Estimated by a model fitted to DFT

Calculations on substitutional Sn on the Hf sublattice next to a Co atom at an interstitial site in o-HfO2 in Pca21 with ML-predicted HSE06 (remark: shallow levels aren't counted) yield a location of ε(+3/+2) above the valence band edge of 1.61 eV.